Approximate values from a learned model for known or invented materials

Crystal	Functional	Remark	Threshold shift [V]
a-SiO2/a-HfO2 interface with Ba–V oxide interlayer (cation ratio 75:25)	ML-r²SCAN	a learned potential made the glass; this method failed a lab check; the HfO2 is largely crystalline	-1.14
a-SiO2/a-HfO2 interface with Dy–B oxide interlayer (cation ratio 75:25)	ML-r²SCAN	a learned potential made the glass; this method failed a lab check; the HfO2 is largely crystalline	-0.31
a-SiO2/a-HfO2 interface with Nb–Pm oxide interlayer (cation ratio 75:25)	ML-r²SCAN	a learned potential made the glass; this method failed a lab check; the HfO2 is largely crystalline	-0.23
a-SiO2/a-HfO2 interface with Tc–Pa oxide interlayer (cation ratio 50:50)	ML-r²SCAN	a learned potential made the glass; this method failed a lab check; the HfO2 is largely crystalline	-0.27
a-SiO2/a-HfO2 interface with Nd–Sn oxide interlayer (cation ratio 75:25)	ML-r²SCAN	a learned potential made the glass; this method failed a lab check; the HfO2 is largely crystalline	-0.46
a-SiO2/a-HfO2 interface with Li–Sm oxide interlayer (cation ratio 75:25)	ML-r²SCAN	a learned potential made the glass; this method failed a lab check; the HfO2 is largely crystalline	-0.78
amorphous SiO2/HfO2 with an oxide layer of 75% B and 25% Lu	ML-r²SCAN	a learned potential made the glass; this method failed a lab check; the HfO2 is largely crystalline	-0.18
a-SiO2/a-HfO2 interface with Pb–La oxide interlayer (cation ratio 75:25)	ML-r²SCAN	a learned potential made the glass; this method failed a lab check; the HfO2 is largely crystalline	-0.85
a-SiO2/a-HfO2 (oxide layer: 50% Mg + 50% Sc, 10.9×10¹⁴ cations/cm²)	ML-r²SCAN	a learned potential made the glass; this method failed a lab check; the HfO2 is largely crystalline	-0.26
a-SiO2/a-HfO2 interface with Cs–Nb oxide interlayer (cation ratio 75:25)	ML-r²SCAN	a learned potential made the glass; this method failed a lab check; the HfO2 is largely crystalline	-1.73
amorphous SiO2/HfO2 with an oxide layer of 50% B and 50% Mg	ML-r²SCAN	a learned potential made the glass; this method failed a lab check; the HfO2 is largely crystalline	-0.28
a-SiO2/a-HfO2 interface with Ge–Nb oxide interlayer (cation ratio 75:25)	ML-r²SCAN	a learned potential made the glass; this method failed a lab check; the HfO2 is largely crystalline	-0.10
a-SiO2/a-HfO2 interface with Ga–Ge oxide interlayer (cation ratio 50:50)	ML-r²SCAN	a learned potential made the glass; this method failed a lab check; the HfO2 is largely crystalline	0.07
a-SiO2/a-HfO2 interface with Nd–Tm oxide interlayer (cation ratio 50:50)	ML-r²SCAN	a learned potential made the glass; this method failed a lab check; the HfO2 is largely crystalline	-0.42
amorphous SiO2/HfO2 with an oxide layer of 75% Ce and 25% Y	ML-r²SCAN	a learned potential made the glass; this method failed a lab check; the HfO2 is largely crystalline	-0.46
a-SiO2/a-HfO2 interface with Ba–Tc oxide interlayer (cation ratio 75:25)	ML-r²SCAN	a learned potential made the glass; this method failed a lab check; the HfO2 is largely crystalline	-1.05
a-SiO2/a-HfO2 interface with W–Ta oxide interlayer (cation ratio 75:25)	ML-r²SCAN	a learned potential made the glass; this method failed a lab check; the HfO2 is largely crystalline	-0.22
amorphous SiO2/HfO2 with an oxide layer of 50% Au and 50% Sn, at 3.6×10¹⁴ cations/cm²	ML-r²SCAN	a learned potential made the glass; this method failed a lab check; the HfO2 is largely crystalline	-0.35
amorphous SiO2/HfO2 gate stack with ScO_x dipole layer	ML-r²SCAN	a learned potential made the glass; this method failed a lab check; the HfO2 is largely crystalline	-0.12
a-SiO2/a-HfO2 interface with Ca–Dy oxide interlayer (cation ratio 75:25)	ML-r²SCAN	a learned potential made the glass; this method failed a lab check; the HfO2 is largely crystalline	-0.77
a-SiO2/a-HfO2 interface with Ba–Pm oxide interlayer (cation ratio 75:25)	ML-r²SCAN	a learned potential made the glass; this method failed a lab check; the HfO2 is largely crystalline	-1.19
a-SiO2/a-HfO2 interface with Nd–Zr oxide interlayer (cation ratio 75:25)	ML-r²SCAN	a learned potential made the glass; this method failed a lab check; the HfO2 is largely crystalline	-0.46
a-SiO2/a-HfO2 interface with Na–Ta oxide interlayer (cation ratio 75:25)	ML-r²SCAN	a learned potential made the glass; this method failed a lab check; the HfO2 is largely crystalline	-1.33
a-SiO2/a-HfO2 interface with Ba–Rb oxide interlayer (cation ratio 75:25)	ML-r²SCAN	a learned potential made the glass; this method failed a lab check; the HfO2 is largely crystalline	-1.56
amorphous SiO2/HfO2 with an oxide layer of 50% In and 50% Mo	ML-r²SCAN	a learned potential made the glass; this method failed a lab check; the HfO2 is largely crystalline	-0.20
amorphous SiO2/HfO2 with an oxide layer of 75% Nb and 25% Li	ML-r²SCAN	a learned potential made the glass; this method failed a lab check; the HfO2 is largely crystalline	-0.43
amorphous SiO2/HfO2 with an oxide layer of 50% Cs and 50% Y	ML-r²SCAN	a learned potential made the glass; this method failed a lab check; the HfO2 is largely crystalline	-1.21
amorphous SiO2/HfO2 with an oxide layer of Th, at 10.9×10¹⁴ cations/cm²	ML-r²SCAN	a learned potential made the glass; this method failed a lab check; the HfO2 is largely crystalline	-0.41
a-SiO2/a-HfO2 interface with V–Ho oxide interlayer (cation ratio 75:25)	ML-r²SCAN	a learned potential made the glass; this method failed a lab check; the HfO2 is largely crystalline	-0.20
amorphous SiO2/HfO2 with an oxide layer of 75% Sc and 25% Ce	ML-r²SCAN	a learned potential made the glass; this method failed a lab check; the HfO2 is largely crystalline	-0.30
a-SiO2/a-HfO2 interface with Th–Ga oxide interlayer (cation ratio 75:25)	ML-r²SCAN	a learned potential made the glass; this method failed a lab check; the HfO2 is largely crystalline	-0.29
amorphous SiO2/HfO2 with an oxide layer of 75% Ra and 25% Sr	ML-r²SCAN	a learned potential made the glass; this method failed a lab check; the HfO2 is largely crystalline	-1.19